# Values estimated by a neural network for possibly hypothetical materials

formula; symmetry; system; functional; remark; result
CoAl3Si2; Pbcn, orthorhombic; -; ML-DFT (PBEsol); -; electrical resistivity at 300 K 51 uOhm cm
MnFeF5; C2/c, monoclinic; neutral fluorine monovacancy, F-rich; ML-r2SCAN+U; -; ΔEf 4.32 eV
SrAlCrO4(110) surface; Imma, orthorhombic; from the bulk band edges; ML-r2SCAN+U; -; valence band maximum below the vacuum level 4.27 eV
ErSCl; P213; temperature: 300; ML-DFT (r2SCAN); -; mean κ_lat at 300 K with no phonon–isotope scattering (r2SCAN phonon BTE) 1.89 W/m·K
C2/m NbSb2(20-1) on R-3m RbErO2(0001); -; -; ML-r2SCAN+rVV10 with HSE06 band edges; "this method failed a lab check; 4f levels left out"; Schottky barrier Φn 4.34 eV
ZnSn2SiO5; P21/c, monoclinic; at 300 K; ML-DFT (r2SCAN); -; isotopically pure κph 1.27 W/m·K
amorphous C27N23Zn24H26 at 2.807 g/cm³; -; -; ML-r2SCAN+rVV10; a learned potential made the glass; ΔEf 0.05 eV per atom
MgAg4P4; R3m; -; ML-DFT (r2SCAN); -; modulus of rigidity 22.5 GPa